Throughout this document, values are a machine-learned model's estimates of what the named functional would produce, not calculations or measurements. Some random noise has been added.

ML-estimated r2SCAN predicts the work of adhesion (energy per area to part the interface into relaxed surfaces, leaving the impurity where the energy is lower) for NiAl(110)/Al-ended 211 MAX-type Ti2AlC(0001) with N at an areal density of 12.4 nm^-2 between film and substrate (remark: not checked against measurements) to be 1.68 J/m2.
The ML-estimated r2SCAN+rVV10 relaxed separation energy per unit area for Sn(100) bonded to lithium niobate-type LiTaO3(10-10) with B at a dose of 8.5e14 cm^-2 in between (remark: this method failed a lab check: a work of adhesion's change between two substrates) is 0.3 J/m².
Density functional theory with ML-estimated r2SCAN puts the work of separation (relaxed separated slabs minus the joined interface, per unit area, with the impurity on its preferred side) for the TiN(001)/ζ-Fe2N-type Mo2C(111) boundary decorated with F at an areal density of 6.1 nm^-2 (remark: not checked against measurements) at about 0.7 J/m².
For reference, the ML-estimated r2SCAN+rVV10 interfacial work of separation for the Pt(111)/RuO2(110) (rutile structure) junction incorporating 14.0 C atoms per square nanometre (remark: this method has passed no lab check, and failed one on pairs that react) is 2.2 J/m2.
If you need the relaxed work of separation (impurity left on the energetically preferred surface) for RuAl(110)/TaB(111) (CrB structure) with C at 0.81 monolayer coverage between film and substrate (remark: this method has passed no lab check, and failed one on pairs that react), ML-estimated r2SCAN+rVV10 gives 3.2 J/m².
Note that the ML-estimated r2SCAN+rVV10 work of separation (relaxed, with the impurity staying on whichever surface gives the lower energy) for the Cu(001)/ζ-Fe2N-type V2C(111) stack with O impurities at 6.7e14 cm⁻² between the layers (remark: this method has passed no lab check, and failed one on pairs that react) is 1.73 J/m².
This section concerns the Bi(0001)/TaN(10-10) (tungsten carbide structure) interface after the addition of F at a coverage of 0.83 ML (remark: not checked against measurements), whose relaxed separation work in ML-estimated r2SCAN is 0.1 J/m2.
The short answer is that the ML-estimated r2SCAN relaxed separation work for the Cr(110)/lithium niobate-type LiTaO3(10-10) boundary decorated with 9.9e14 atoms/cm² of B (remark: not checked against measurements) is 1.8 J/m2.
Evaluating the relaxed adhesion energy (work per area to split the interface, minimized over which surface keeps the impurity) for an interface holding a sheet density of 4.9e14 B atoms per cm² between Cu(111) and Ti-ended Ti5Si3(10-11) (Mn5Si3 structure) (remark: this method has passed no lab check, and failed one on pairs that react) with ML-estimated r2SCAN+rVV10 gives 3.4 J/m2.
ML-estimated r2SCAN+rVV10 puts the work of adhesion (energy per area to part the interface into relaxed surfaces, leaving the impurity where the energy is lower) for Cu(111) in contact with NiSi(011) (MnP structure) across an interface containing O at a coverage of 0.71 ML (remark: this method has passed no lab check, and failed one on pairs that react) at 1.1 J/m².
When the TiN(001)/Zr-ended aluminium diboride-type ZrB2(0001) interface with N at a coverage of 0.41 ML (remark: this method has passed no lab check, and failed one on pairs that react) is treated with ML-estimated r2SCAN+rVV10, the work of separation (relaxed separated slabs minus the joined interface, per unit area, with the impurity on its preferred side) is 1.44 J/m².
[ML-estimated r2SCAN+rVV10] The work of adhesion (energy per area to part the interface into relaxed surfaces, leaving the impurity where the energy is lower) for the Co(0001)/Y2SiO5(-111) (X2 oxyorthosilicate structure) stack with O at a coverage of 0.12 ML between the layers (remark: this method failed a lab check: a work of adhesion's change between two substrates) is 1.18 J/m2.
The relaxed work of separation (cost per unit area of detaching the film, with the impurity on the more favourable face) that ML-estimated r2SCAN assigns to Pt(111) in contact with B-ended TiB2(0001) (aluminium diboride structure) across an interface containing C at an areal density of 1.8 nm^-2 (remark: not checked against measurements) is 2.7 J/m².
